Properties predicted by machine learning for known or invented materials (not simulated directly)

Q: What does ML-r²SCAN give for MoAlO$_4$ [#65]?
A: The effective hole mass is 2.27 mₑ.

Task: estimate the ML-r²SCAN result for RbSeH$_6$ [#166].
Answer: effective hole mass 1.99 mₑ

Task: estimate the ML-r²SCAN result for Cu$_3$Fe$_2$ZrI$_2$O$_{15}$ [#190].
Answer: effective hole mass 6.5 mₑ

Q: What does ML-r2SCAN+U give for W$_3$Ti$_5$O$_{20}$ [#41]?
A: The effective hole mass is 3.5 mₑ.

Task: estimate the ML-r2SCAN+rVV10 result for SnSr$_9$As$_3$Br$_2$Cl$_9$ [#161].
Answer: effective hole mass 1.76 mₑ

Q: What does ML-r2SCAN+U give for RhScO$_3$ [#198]?
A: The effective hole mass is 3.9 mₑ.

Task: estimate the ML-r²SCAN result for K4BaSrPt2O8 [P1].
Answer: effective hole mass 8.9 mₑ

Q: What does ML-r2SCAN+rVV10 give for Co3H8N2S2 [P21/c]?
A: The effective hole mass is 6.3 mₑ.

Q: What does ML-r2SCAN+rVV10 give for Li3Sc5Sn2O11 [C2/c]?
A: The effective hole mass is 1.57 mₑ.

Q: What does ML-r²SCAN give for Cs2SrPu2O7 [I4/mmm]?
A: The effective hole mass is 5.6 mₑ.

Q: What does ML-r²SCAN give for CuY$_2$LuO$_6$ [#2]?
A: The effective hole mass is 2.15 mₑ.

Task: estimate the ML-r2SCAN+rVV10 result for C$_8$H$_{18}$N$_3$O$_5$Pr [#2].
Answer: effective hole mass 8.0 mₑ